None of the values below was calculated or measured; each is a machine-learned estimate of what the named method would yield. Some random noise has been added.

The surrogate r2SCAN+rVV10 value of the relaxed separation work (lower of the values for leaving the impurity on the film or on the substrate) for MgO(001) (rock salt structure) coated with CoAl(110), with 3.8 Mg atoms per square nanometre at the boundary (remark: this method failed a lab check: a work of adhesion's change between two substrates) is 0.54 J/m2.
The surrogate HSE06 value of the neutral-interstitial binding energy for a dopant-vacancy complex of composition GaV in silicon after capturing the Ta_i defect is 3.2 eV.
Surrogate r2SCAN bulk-to-interface transfer energy (dopant energy at the best interface site minus that in the semiconductor) for substitutional As at the junction of V3Ge and SiGe(001) (remark: an idealized interface): about -1.81 eV.
For a system consisting of the nearest-neighbour pair of Au on a host lattice site and the N_i defect in germanium (remark: all defects neutral), the surrogate HSE06 binding energy is 0.8 eV.
According to surrogate r2SCAN, the interfacial dopant segregation energy for substitutional C at the buried interface of amorphous Zr0.6Tm0.4O1.54N0.17-covered Si(001) (remark: an idealized interface; a learned potential made the glass) equals about -1.1 eV.
